Estimates for ideal, clean interfaces

| formula | theory | remark | ideal work of separation (W_sep) [J/m^2] |
|---|---|---|---|
| NaCl-type ThSe (100)/orthorhombic AlO2H (100) junction | estimated r2SCAN+rVV10 | this method failed a lab check: work of separation | 0.83 |
| tetragonal Pt2Si (112)/orthorhombic Ag3Sn (100) junction | estimated r2SCAN+rVV10 | - | 2.21 |